At the ML-r2SCAN meta-GGA level, AlGaNi5 (space group P4/mmm) shows a lowest plasmon of 16 eV. According to ML-r2SCAN meta-GGA, Y6SbN2O2 (space group C2/m) has a lowest plasmon of 14 eV. According to ML-r2SCAN meta-GGA, HfHgRh2 (space group P63/mmc) has a lowest plasmon of 11 eV. At the ML-r2SCAN meta-GGA level, AlGaLa3Si2 (space group Imm2) shows a lowest plasmon of 13 eV. According to ML-r2SCAN meta-GGA, Zn5Ag (space group Cm) has a lowest plasmon of 12 eV. At the ML-r2SCAN meta-GGA level, Y2Cu4Ge3Pd (space group P-4m2) shows a lowest plasmon of 15 eV. According to ML-r2SCAN meta-GGA, BaMg4Ge12Au3 (space group C2/m) has a lowest plasmon of 14 eV. At the ML-r2SCAN meta-GGA level, Au2Pd2Ag3Cu3 (space group P3121) shows a lowest plasmon of 14 eV.